formula  symmetry  method  result
NaSc₃Se₄  P6₃mc  ML-r2SCAN+rVV10  bulk modulus B 64 GPa
(110)-oriented Co₄P₂Y surface  P4₂/mnm  ML-r²SCAN  work function φ 3.47 eV